{"compound": "a-(Ta2O5)0.455(Bi2O3)0.364(TiO2)0.182", "method": "ML-r2SCAN", "remark": "a learned potential made the glass", "static dielectric constant": 25.0}
{"compound": "(100)-oriented orthorhombic SrGe2O5 surface", "space_group": "Pnma", "method": "ML-r2SCAN", "E_vac − E_VBM [eV]": 5.46}